{"compound": "Mg2TeSe", "space_group": "Cm", "system": "I on Se's site, in the growth that favours it most", "method": "ML-r2SCAN+rVV10 with HSE06 band edges", "remark": "further charges may be stable", "formation energy with Fermi level in mid gap [eV]": 0.01}
{"compound": "NaAgIn2Se2S2", "space_group": "R-3m", "system": "Na vacancy, in the growth that favours it most", "method": "ML-r2SCAN+rVV10 with HSE06 band edges", "remark": "further charges may be stable", "formation energy with Fermi level in mid gap [eV]": 0.50}
{"compound": "gallium selenide (GaSe)", "space_group": "R3m", "system": "H at the Se position, in the growth that favours it most", "method": "ML-r2SCAN+rVV10 with HSE06 band edges", "remark": "further charges may be stable", "formation energy with Fermi level in mid gap [eV]": 1.56}
{"compound": "SrGeSe2", "space_group": "P21/c", "system": "missing Sr atom, in the growth that favours it most", "method": "ML-r2SCAN with HSE06 band edges", "remark": "further charges may be stable", "formation energy with Fermi level in mid gap [eV]": 0.76}
{"compound": "SeO2", "space_group": "Pbca", "system": "O vacancy, in the growth that favours it most", "method": "ML-r2SCAN+rVV10 with HSE06 band edges", "remark": "further charges may be stable", "formation energy with Fermi level in mid gap [eV]": 1.06}
{"compound": "CuZn2InS4", "space_group": "I-42m", "system": "N on S's site, in the growth that favours it most", "method": "ML-r2SCAN with HSE06 band edges", "remark": "further charges may be stable", "formation energy with Fermi level in mid gap [eV]": 2.41}
{"compound": "chalcopyrite magnesium germanium arsenide", "system": "missing As atom, in the growth that favours it most", "method": "ML-r2SCAN with HSE06 band edges", "remark": "further charges may be stable", "formation energy with Fermi level in mid gap [eV]": 2.18}
{"compound": "SrHfV2O8", "space_group": "C2/m", "system": "H at an interstitial site", "method": "an ML model of the study of a defect (r2SCAN, against HSE06's band edges)", "remark": "further charges may be stable", "defect's formation energy in mid-gap, under the growth that favours it [eV]": -0.10}
{"compound": "Ca2Si2As3P", "space_group": "C2", "system": "Pd at the Si position", "method": "an ML model of the study of a defect (r2SCAN, against HSE06's band edges)", "remark": "further charges may be stable", "defect's formation energy in mid-gap, under the growth that favours it [eV]": 2.19}
{"compound": "CaGaO(BO3)", "space_group": "Ccc2", "system": "interstitial O, in the growth that favours it most", "method": "ML-r2SCAN with HSE06 band edges", "remark": "further charges may be stable", "formation energy with Fermi level in mid gap [eV]": 2.63}
{"compound": "AgZn3AlS5", "space_group": "P1", "system": "missing Zn atom, in the growth that favours it most", "method": "ML-r2SCAN with HSE06 band edges", "remark": "further charges may be stable", "formation energy with Fermi level in mid gap [eV]": 0.74}
{"compound": "In4Sn3O12", "space_group": "P-1", "system": "Nd at the In position", "method": "an ML model of the study of a defect (r2SCAN, against HSE06's band edges)", "remark": "further charges may be stable", "defect's formation energy in mid-gap, under the growth that favours it [eV]": 0.56}
{"compound": "bismuth tungstate (Bi2WO6)", "space_group": "P212121", "system": "Ta at the W position, in the growth that favours it most", "method": "ML-r2SCAN with HSE06 band edges", "remark": "further charges may be stable", "formation energy with Fermi level in mid gap [eV]": 0.08}
{"compound": "Ca4SiTe2", "space_group": "Pnma", "system": "interstitial Te, in the growth that favours it most", "method": "ML-r2SCAN+rVV10 with HSE06 band edges", "remark": "further charges may be stable", "formation energy with Fermi level in mid gap [eV]": 2.21}
{"compound": "BaGe2As2", "space_group": "P42mc", "system": "interstitial H, in the growth that favours it most", "method": "ML-r2SCAN+rVV10 with HSE06 band edges", "remark": "further charges may be stable", "formation energy with Fermi level in mid gap [eV]": 1.52}
{"compound": "Li7Zr2O9", "space_group": "Cm", "system": "Zr on Li's site, in the growth that favours it most", "method": "ML-r2SCAN with HSE06 band edges", "remark": "further charges may be stable", "formation energy with Fermi level in mid gap [eV]": 1.48}
{"compound": "strontium cyanamide (SrCN2)", "space_group": "R-3m", "system": "Y at the Sr position, in the growth that favours it most", "method": "ML-r2SCAN with HSE06 band edges", "remark": "further charges may be stable", "formation energy with Fermi level in mid gap [eV]": -0.04}
{"compound": "LaAgSeS", "space_group": "R-3m", "system": "Ho at the Ag position, in the growth that favours it most", "method": "ML-r2SCAN with HSE06 band edges", "remark": "further charges may be stable", "formation energy with Fermi level in mid gap [eV]": 1.92}
{"compound": "SbAs3Se6", "space_group": "P21/m", "system": "Se on As's site, in the growth that favours it most", "method": "ML-r2SCAN+rVV10 with HSE06 band edges", "remark": "further charges may be stable", "formation energy with Fermi level in mid gap [eV]": 0.58}
{"compound": "GeSi", "space_group": "F-43m", "system": "Co on Ge's site, in the growth that favours it most", "method": "ML-r2SCAN with HSE06 band edges", "remark": "further charges may be stable", "formation energy with Fermi level in mid gap [eV]": 2.69}
{"compound": "dithallium tritelluride (Tl2Te3)", "space_group": "C2/m", "system": "Tl on the Te site, in the growth that favours it most", "method": "ML-r2SCAN+rVV10 with HSE06 band edges", "remark": "further charges may be stable", "formation energy with Fermi level in mid gap [eV]": 0.73}
{"compound": "niobium oxytrifluoride (NbOF3)", "space_group": "Cmcm", "system": "Ti at the Nb position, in the growth that favours it most", "method": "ML-r2SCAN+rVV10 with HSE06 band edges", "remark": "further charges may be stable", "formation energy with Fermi level in mid gap [eV]": 0.82}
{"compound": "BeAlGeN3", "space_group": "Cmc21", "system": "Co at the Ge position", "method": "an ML model of the study of a defect (r2SCAN, against HSE06's band edges, with one trapped carrier's self-interaction removed)", "remark": "further charges may be stable", "defect's formation energy in mid-gap, under the growth that favours it [eV]": 2.61}
{"compound": "MnTe", "space_group": "P63/mmc", "system": "Ga on Te's site, in the growth that favours it most", "method": "ML-r2SCAN+rVV10 with HSE06 band edges", "remark": "further charges may be stable", "formation energy with Fermi level in mid gap [eV]": 1.87}
{"compound": "Si2BO4N", "space_group": "P63/m", "system": "Br at the O position, in the growth that favours it most", "method": "ML-r2SCAN with HSE06 band edges", "remark": "further charges may be stable", "formation energy with Fermi level in mid gap [eV]": 2.96}
{"compound": "Li2Mn4Cu2AsP3", "space_group": "P21", "system": "Li on the As site, in the growth that favours it most", "method": "ML-r2SCAN with HSE06 band edges", "remark": "further charges may be stable", "formation energy with Fermi level in mid gap [eV]": 1.95}
{"compound": "NaInS2", "space_group": "Pna21", "system": "Pt at the In position", "method": "an ML model of the study of a defect (r2SCAN, against HSE06's band edges)", "remark": "further charges may be stable", "defect's formation energy in mid-gap, under the growth that favours it [eV]": 2.51}
{"compound": "C20H8F6O6", "space_group": "P-1", "system": "interstitial H, in the growth that favours it most", "method": "ML-r2SCAN with HSE06 band edges", "remark": "further charges may be stable", "formation energy with Fermi level in mid gap [eV]": 1.29}
{"compound": "thallium bismuth selenide (TlBiSe2)", "space_group": "P-3m1", "system": "interstitial Bi, in the growth that favours it most", "method": "ML-r2SCAN+rVV10 with HSE06 band edges", "remark": "further charges may be stable", "formation energy with Fermi level in mid gap [eV]": 1.43}
{"compound": "distrontium germanide (Sr2Ge)", "space_group": "Pnma", "system": "missing Ge atom, in the growth that favours it most", "method": "ML-r2SCAN with HSE06 band edges", "remark": "further charges may be stable", "formation energy with Fermi level in mid gap [eV]": 0.27}
{"compound": "lutetium tantalate (LuTaO4)", "space_group": "I41/a", "system": "Tb at the Lu position, in the growth that favours it most", "method": "ML-r2SCAN with HSE06 band edges", "remark": "further charges may be stable", "formation energy with Fermi level in mid gap [eV]": -0.06}
{"compound": "ZnAlPSe", "space_group": "R3m", "system": "Li at the Zn position, in the growth that favours it most", "method": "ML-r2SCAN with HSE06 band edges", "remark": "further charges may be stable", "formation energy with Fermi level in mid gap [eV]": 0.42}